Estimated by a model fitted to DFT

polar orthorhombic hafnium dioxide [Pca2_1, #29], Fe-Mn pair (Fe(Hf)–Mn(i))
functional: surrogate HSE
remark: shallow levels aren't counted
(3+/2+) level relative to the valence band maximum: 1.65 eV

sapphire (aluminium oxide), N-Ta pair (N(O)–Ta(Al))
functional: ML-estimated HSE
remark: shallow levels aren't counted
(5+/3+) level relative to the valence band maximum: 0.31 eV

2H-aluminium nitride, C-Zn pair (C(Al)–Zn(Al))
functional: surrogate HSE
remark: shallow levels aren't counted
(+/0) level relative to the valence band maximum: 0.97 eV

diamond cubic elemental silicon, Ag-N pair (Ag(Si)–N(Si))
functional: ML-estimated HSE
remark: shallow levels aren't counted
(+/0) level relative to the valence band maximum: 0.19 eV